Wherever a method is named below, the value is a machine-learned estimate of what it would give, not a calculation or measurement. Some random noise has been added.

For SiGe, ordered as zinc blende (the real alloy is random) containing vanadium at a site normally held by Ge and the Ru_i defect as nearest neighbours, ML-predicted HSE06 gives the neutral binding energy (referenced to the two isolated neutral defects, positive if pairing is favoured) as 1.7 eV.
Next is an extra Ti atom between lattice sites trapped by a single Ga2V defect in silicon (remark: all defects neutral), where ML-predicted HSE06 puts the incremental interstitial binding energy at 2.4 eV.
If ML-predicted HSE06 is used for the As_Si substitutional defect as a nearest neighbour of substitutional Se on the Si site in SiGe (F-43m), the resulting complex binding energy (sum of the two neutral formation energies minus that of the neutral pair) is 0.47 eV.
[ML-predicted HSE06] The binding energy (energy released when two neutral defects form a neutral pair) for a pair of adjacent defects in Ge comprising a single Mn interstitial and a single Mn interstitial is 2.2 eV.
At the ML-predicted HSE06 level, the pair stabilization energy (energy saved by combining two neutral defects into a neutral complex) for Ca at a site normally held by Si directly beside a substitutional Te atom in silicon is about 2.6 eV.
Density functional theory with ML-predicted HSE06 puts the binding energy for S occupying one Si site and a single Co interstitial on neighbouring sites in SiGe (remark: all defects neutral) at about 1.4 eV.
Property: neutral-pair binding energy (positive when the pair is more stable than its separate neutral parts); system: Sc occupying one Ge site in the first coordination shell of an interstitial N atom in SiGe, ordered as zinc blende (the real alloy is random); ML-predicted HSE06 value: about 2.61 eV.
Within ML-predicted HSE06, the trap binding energy (last interstitial only, all species neutral, positive if trapped) for the Fe interstitial trapped by a cluster of three Al substituted next to a vacancy in Si comes to 2.10 eV.
ML-predicted HSE06 | the defect in Si (Fd-3m) made by adding the Ta_i defect to a vacancy with four S on neighbouring lattice sites | trapping energy (energy released when the neutral cluster binds one more neutral interstitial) | 0.9 eV
Estimated capture energy (drop in energy on adding one neutral interstitial to the neutral cluster) for the defect in silicon made by adding a single Ti interstitial to a cluster of two P substituted next to a vacancy (ML-predicted HSE06): about 3.3 eV.
Modelling a defect pair in Ge with Br on the Ge sublattice next to W at an interstitial site with ML-predicted HSE06, one finds that the binding energy (cost of moving the two defects far apart, all species neutral) is about 2.11 eV.
Note on interstitial Co held at the B2V complex in Ge: interstitial detachment energy (cost of moving the added interstitial far from the cluster, all species neutral) with ML-predicted HSE06 is about 3.7 eV.
